Ti3BN in #12, neutral vacant N site, N-rich limit by ML-r2SCAN → formation enthalpy 4.6 eV
Zn8Se7Te in #216, interstitial Te, optimal growth conditions for forming the defect by ML-r2SCAN with HSE06 band edges (remark: further charges may be stable) → formation energy for E_F in the middle of the band gap 3.0 eV